Estimated by a model fitted to DFT

surrogate r2SCAN+rVV10 gives Cu(110)/BaAu2O4(100) (remark: this method failed a lab check: work of separation) a work of separation of 2.87 J/m².

surrogate r2SCAN+rVV10 gives P63/mmc Co(10-11) on Fm-3m Pt(110) a work of separation of 4.34 J/m².

surrogate r2SCAN+rVV10 gives the Al(001)/TiO2-terminated BaTiO3(001) (cubic perovskite structure) interface (remark: this method failed a lab check: a work of adhesion's change between two substrates) a work of separation of 1.43 J/m².

surrogate r2SCAN+rVV10 gives Mo5Ge3(110)/ScAlN2(110) [wurtzite (10-10)] (remark: this method failed a lab check: work of separation) a work of separation of 2.24 J/m².